Estimated by a model fitted to DFT

With estimated r2SCAN+rVV10, we obtain for hexagonal magnesium (0001) on top of cubic germanium (100) (remark: this method failed a lab check: work of separation) an ideal work of separation of 1.51 J/m². Calculations on P42/mnm RuO2(110) on P63/mmc Mg(10-11) with estimated r2SCAN+rVV10 yield an ideal work of separation of 3.47 J/m². With estimated r2SCAN+rVV10, we obtain for R-3m TlErS2(0001) on P-3m1 BaMg2P2(0001) an ideal work of separation of 0.32 J/m². With estimated r2SCAN+rVV10, we obtain for P63/mmc Ti3Al(10-10) on P6322 Ni3N(11-21) an ideal work of separation of 5.22 J/m². Calculations on cubic zirconium carbide (100) on top of rhombohedral LiRhO2 (10-14) with estimated r2SCAN+rVV10 (remark: this method failed a lab check: work of separation) yield an ideal work of separation of 1.98 J/m². Calculations on hexagonal niobium disilicide (10-11) on top of tetragonal lanthanum oxytelluride (101) with estimated r2SCAN+rVV10 (remark: this method failed a lab check: work of separation) yield an ideal work of separation of 0.87 J/m². Calculations on cubic molybdenum (100) on top of cubic LaZn (100) with estimated r2SCAN+rVV10 yield an ideal work of separation of 3.59 J/m². Calculations on the Al-terminated 211 MAX-structured Nb2AlC (0001)–lanthanum (001) interface with estimated r2SCAN+rVV10 (remark: this method has passed no lab check, and failed one on pairs that react) yield an ideal work of separation of 2.29 J/m². With estimated r2SCAN+rVV10, we obtain for hexagonal tantalum disilicide (0001) on top of trigonal silica (01-11) (remark: this method failed a lab check: work of separation) an ideal work of separation of 1.96 J/m². Calculations on tetragonal CuPN2 (101) on top of tetragonal OsAl2 (001) with estimated r2SCAN+rVV10 yield an ideal work of separation of 3.31 J/m². Calculations on Fd-3m SrPd2(100) on Fm-3m CaO(100) with estimated r2SCAN+rVV10 (remark: this method failed a lab check: work of separation) yield an ideal work of separation of 0.85 J/m². With estimated r2SCAN+rVV10, we obtain for rhombohedral trinickel diselenide (10-11) on top of cubic calcium sulfide (100) (remark: this method failed a lab check: work of separation) an ideal work of separation of 0.85 J/m². Calculations on cubic gold (111) on top of cubic yttrium platinum antimonide (110) with estimated r2SCAN+rVV10 (remark: this method failed a lab check: work of separation) yield an ideal work of separation of 2.1 J/m². With estimated r2SCAN+rVV10, we obtain for Pm-3m YPd3(111) on P42/ncm AuBr(001) (remark: this method failed a lab check: work of separation) an ideal work of separation of 0.88 J/m². With estimated r2SCAN+rVV10, we obtain for hexagonal ruthenium (10-10) on top of orthorhombic nickel germanide (001) an ideal work of separation of 3.71 J/m². With estimated r2SCAN+rVV10, we obtain for orthorhombic yttrium monosilicide (111) on top of cubic rubidium sulfide (111) (remark: this method failed a lab check: work of separation) an ideal work of separation of 0.38 J/m². Calculations on orthorhombic SrSn (001) on top of trigonal titanium diselenide (0001) with estimated r2SCAN+rVV10 yield an ideal work of separation of 0.95 J/m². Calculations on Cmcm Sr3Sn2O7(100) on Amm2 BaTiO3(010) with estimated r2SCAN+rVV10 yield an ideal work of separation of 0.69 J/m². With estimated r2SCAN+rVV10, we obtain for C2/m Nb6C5(11-1) on Pm-3m TiRu(100) an ideal work of separation of 4.48 J/m². Calculations on cubic bismuth ruthenate (110) on top of rhombohedral PdCoO2 (0001) with estimated r2SCAN+rVV10 yield an ideal work of separation of 2.93 J/m². Calculations on cubic KHgF3 (110) on top of cubic sodium chloride (110) with estimated r2SCAN+rVV10 yield an ideal work of separation of 0.62 J/m². With estimated r2SCAN+rVV10, we obtain for P63/mmc C(0001) on Pm-3m HoHg(111) an ideal work of separation of 0.96 J/m². With estimated r2SCAN+rVV10, we obtain for tetragonal copper gallium sulfide (103) on top of monoclinic Y2MoO6 (110) an ideal work of separation of 1.02 J/m². With estimated r2SCAN+rVV10, we obtain for tetragonal V3B2 (201) on top of cubic zirconium oxysulfide (110) (remark: this method failed a lab check: work of separation) an ideal work of separation of 2.49 J/m².